# Approximate values from a learned model for possibly hypothetical materials

Within ML-r2SCAN+rVV10, Ca1 I8 K6 in Fm-3m is found to have a volume of 44.4 Å^3/atom.

WC(10-10) deposited on Ti₂O(01-11) was studied in ML-r2SCAN+rVV10, where its Φ(WC) − Φ(Ti₂O) equals 1.87 eV.

Fe3 Nb8 O24 in P2/m was studied in ML-r2SCAN+U, where its maximum magnetic moment on an individual atom equals 3.9 μB.

Within ML-r²SCAN, Ge2 In8 Sb1 Ti2 V11 in P4/mmm is found to have an rms Fermi velocity ⟨v_F²⟩^(1/2) of 2.41 ×10⁵ m/s.